Estimates for ideal, clean interfaces

According to surrogate r²SCAN+rVV10, a film of bcc Mo(110) on orthorhombic Rb2P3(001) (remark: this method failed a lab check: work of separation) has a work of separation of 0.5 J/m^2.
At the surrogate r²SCAN+rVV10 level, a film of tetragonal Ir3Si(101) on monoclinic CuNbO3(021) (remark: this method failed a lab check: work of separation) shows a work of separation of 1.7 J/m^2.
At the surrogate r²SCAN+rVV10 level, a film of cubic PdCu3(100) on monoclinic V2O5(001) (remark: this method failed a lab check: work of separation) shows a work of separation of 1.3 J/m^2.
At the surrogate r²SCAN+rVV10 level, a film of monoclinic MoO2(010) on tetragonal Sn(100) shows a work of separation of 0.6 J/m^2.
According to surrogate r²SCAN+rVV10, a film of monoclinic Sr2B2O5(100) on tetragonal ZnCN2(110) has a work of separation of 1 J/m^2.
At the surrogate r²SCAN+rVV10 level, a film of hexagonal TaSi2(10-10) on tetragonal ZnF2(100) (remark: this method failed a lab check: work of separation) shows a work of separation of 1.7 J/m^2.
At the surrogate r²SCAN+rVV10 level, a film of Heusler Co2MnGe(110) on tetragonal CuGaSe2(101) (remark: this method failed a lab check: work of separation) shows a work of separation of 1.6 J/m^2.
According to surrogate r²SCAN+rVV10, P63/mmc Zr2InN(0001) on Fd-3m Co3O4(111) (remark: this method failed a lab check: work of separation) has a work of separation of 5.7 J/m^2.
According to surrogate r²SCAN+rVV10, P63/mcm Mn5Ge3(10-10) on P-62m TaN(10-10) has a work of separation of 3 J/m^2.
At the surrogate r²SCAN+rVV10 level, P6/mmm VB2(10-11) on P4/mmm PdHg(110) shows a work of separation of 2.2 J/m^2.
At the surrogate r²SCAN+rVV10 level, a film of cubic CoGa(110) on rutile IrO2(100) shows a work of separation of 2.5 J/m^2.
According to surrogate r²SCAN+rVV10, a film of fcc Ni(111) on rhombohedral InSe(0001) (remark: this method failed a lab check: work of separation) has a work of separation of 1.1 J/m^2.